Surrogate-model predictions

ML-estimated hybrid DFT (HSE06) gives a vacancy of C next to interstitial Mn in C (Fd-3m) an association energy (energy released on pairing) for E_F at the VBM of 4.89 eV.

ML-predicted hybrid DFT (HSE06) predicts that Sn on Ga's site next to interstitial As in zinc-blende GaAs (F-43m) has an association energy (energy released on pairing) for E_F at the CBM of 0.51 eV.

surrogate hybrid DFT (HSE06) predicts that a pair made of Fe in an interstitial position and substitutional Ag in diamond cubic Si has an association energy (energy released on pairing) for Ag_Si^{0} + Fe_i^{+} -> (Ag_Si-Fe_i)^{+} of 0.87 eV.

estimated hybrid DFT (HSE06) predicts that a pair made of Hf-site W and O-site Te in monoclinic HfO2 (P21/c, no. 14) has an association energy (energy released on pairing) for Te_O^{-} + W_Hf^{3-} -> (Te_O-W_Hf)^{4-} of 1.62 eV.

estimated hybrid DFT (HSE06) gives a pair made of Zr-site Zn and Zr-site Mg in monoclinic ZrO2 (P21/c, no. 14) an association energy (energy released on pairing) for Mg_Zr^{0} + Zn_Zr^{2-} -> (Mg_Zr-Zn_Zr)^{2-} of 0.9 eV.

ML-estimated hybrid DFT (HSE06) predicts that a pair made of Ce-site Ti and Ce-site Sc in ceria (CeO2) has an association energy (energy released on pairing) for Sc_Ce^{-} + Ti_Ce^{0} -> (Sc_Ce-Ti_Ce)^{-} of 0.34 eV.

estimated hybrid DFT (HSE06) gives a pair made of Ge-site Ti and Ge-site Ca in rutile GeO2 (remark: shallow levels aren't counted) a donor level (+/0) above E_v of 0.3 eV.

ML-hybrid DFT (HSE06) predicts that F on O's site next to Zn on Al's site in rhombohedral LaAlO3 (R-3c) has an association energy (energy released on pairing) for neutral defects of 5.16 eV.

estimated hybrid DFT (HSE06) predicts that a pair made of Be-site W and O-site C in wurtzite BeO (remark: shallow levels aren't counted) has a triple acceptor level (2-/3-) above E_v of 9.28 eV.

ML-predicted hybrid DFT (HSE06) predicts that a vacancy of C next to interstitial Si in 4H-SiC (P63mc) has an association energy (energy released on pairing) for Vac_C^{-} + Si_i^{0} -> (Vac_C-Si_i)^{-} of 5.47 eV.

surrogate hybrid DFT (HSE06) predicts that a pair made of Li in an interstitial position and O-site F in sinoite (Si2N2O) (remark: shallow levels aren't counted) has a transition level (0/2-) below E_c of 0.59 eV.

ML-predicted hybrid DFT (HSE06) gives a pair made of Zr-site Cu and Si-site Ba in tetragonal ZrSiO4 (I41/amd, no. 141) (remark: shallow levels aren't counted) a double acceptor level (-/2-) above E_v of 2.33 eV.

estimated hybrid DFT (HSE06) gives a pair made of H in an interstitial position and O-site Br in corundum (Al2O3) (remark: shallow levels aren't counted) a transition level (2+/0) above E_v of 5.1 eV.

surrogate hybrid DFT (HSE06) gives N on Si's site next to interstitial Ni in zinc-blende SiGe (F-43m) (an ordered alloy) an association energy (energy released on pairing) for neutral defects of 0.62 eV.

ML-estimated hybrid DFT (HSE06) predicts that a pair made of an Al self-interstitial and Al-site Cd in wurtzite AlN (P63mc, no. 186) has an association energy (energy released on pairing) for Cd_Al^{-} + Al_i^{+} -> (Cd_Al-Al_i)^{0} of 1.07 eV.

ML-estimated hybrid DFT (HSE06) predicts that Na on Ga's site next to Si on N's site in wurtzite GaN (P63mc) has an association energy (energy released on pairing) for Na_Ga^{0} + Si_N^{5+} -> (Na_Ga-Si_N)^{5+} of 6.19 eV.